Surrogate-model predictions

Within ML-predicted HSE, a Sc–Be defect pair (Sc_Ga–Be_In) in indium gallium zinc oxide [P2/m, no. 10] (ordered alloy structure) (remark: shallow levels aren't counted) is found to have a transition level below conduction band (+1/0) of 2.59 eV.
Within ML-predicted HSE, Nb on Mg's site next to Zr on Mg's site in MgO [Fm-3m] (remark: shallow levels aren't counted) is found to have a transition level below conduction band (+2/+1) of 1.83 eV.
F on Sb's site next to interstitial Sb in zinc-blende GaSb [F-43m] was studied in estimated HSE (remark: shallow levels aren't counted), where its transition level below conduction band (0/-1) equals 0.34 eV.
Within ML-HSE, a H–La defect pair (H_i–La_C) in 4H-carborundum (remark: shallow levels aren't counted) is found to have a transition level below conduction band (-1/-2) of 0.13 eV.
Cl on C's site next to interstitial Fe in C [Fd-3m] was studied in ML-HSE (remark: shallow levels aren't counted), where its transition level below conduction band (0/-1) equals 1.7 eV.
A vacancy–B defect pair (Va_Si–B_Si) in alpha-quartz silicon(IV) oxide [P3_221, no. 154] was studied in ML-predicted HSE (remark: shallow levels aren't counted), where its transition level below conduction band (-1/-2) equals 2.96 eV.
Within surrogate HSE, a Cl–C defect pair (Cl_i–C_O) in tetragonal strontium titanium trioxide [I4/mcm, no. 140] (remark: shallow levels aren't counted) is found to have a transition level below conduction band (0/-1) of 0.67 eV.
Within ML-HSE, Ta on Hf's site next to W on Hf's site in monoclinic HfO2 [P21/c] (remark: shallow levels aren't counted) is found to have a transition level below conduction band (0/-1) of 0.84 eV.